Estimated by a model fitted to DFT

We ran ML-estimated r2SCAN+rVV10 on a trigonal V₆C₅(0001)/cubic TiRu(110) stack and found that its work of separation is 5.28 J/m².